Machine-learning estimates, not calculations

cubic CaTe(100) with an orthorhombic VB(010) overlayer was studied in ML-predicted r²SCAN+rVV10 (remark: this method failed a lab check: work of separation), where its ideal work of separation (W$_{sep}$) equals 1.4 J/m².

Within ML-predicted r²SCAN+rVV10, double perovskite Ca$_{3}$WO$_{6}$(010) with a tetragonal BaTiO$_{3}$(110) overlayer is found to have an ideal work of separation (W$_{sep}$) of 2.51 J/m².

I4/mcm CoSn2(100) on R-3m Ti8C5(0001) was studied in ML-predicted r²SCAN+rVV10, where its ideal work of separation (W$_{sep}$) equals 3.02 J/m².

Within ML-predicted r²SCAN+rVV10, double perovskite Ca$_{3}$WO$_{6}$(10-1) with an antiperovskite Ti$_{3}$AlN(110) overlayer (remark: this method failed a lab check: work of separation) is found to have an ideal work of separation (W$_{sep}$) of 2.83 J/m².

trigonal Ta$_{2}$C(10-10) with a cubic FeCo(110) overlayer was studied in ML-predicted r²SCAN+rVV10, where its ideal work of separation (W$_{sep}$) equals 5.24 J/m².

orthorhombic SrRuO$_{3}$(010) with a tetragonal ZrS(001) overlayer was studied in ML-predicted r²SCAN+rVV10, where its ideal work of separation (W$_{sep}$) equals 2.31 J/m².

Within ML-predicted r²SCAN+rVV10, orthorhombic Ca$_{2}$Si(100) with an orthorhombic Pt$_{2}$Ge$_{3}$(100) overlayer (remark: this method failed a lab check: work of separation) is found to have an ideal work of separation (W$_{sep}$) of 2.28 J/m².

orthorhombic Ca$_{2}$Ge(001) with a monoclinic Ga$_{4}$GeO$_{8}$(001) overlayer was studied in ML-predicted r²SCAN+rVV10, where its ideal work of separation (W$_{sep}$) equals 1.76 J/m².

tetragonal CuGaTe$_{2}$(110) with a cubic InP(110) overlayer was studied in ML-predicted r²SCAN+rVV10, where its ideal work of separation (W$_{sep}$) equals 1.32 J/m².

Cmcm Fe3Al2Si4(010) on R-3m Cs2O(0001) was studied in ML-predicted r²SCAN+rVV10 (remark: this method failed a lab check: work of separation), where its ideal work of separation (W$_{sep}$) equals 0.56 J/m².

D03 LaMg$_{3}$(111) with a cubic TaN(100) overlayer was studied in ML-predicted r²SCAN+rVV10, where its ideal work of separation (W$_{sep}$) equals 2.08 J/m².

Within ML-predicted r²SCAN+rVV10, P4/mmm CuAu(110) on P6/mmm MgB2(0001) is found to have an ideal work of separation (W$_{sep}$) of 3.18 J/m².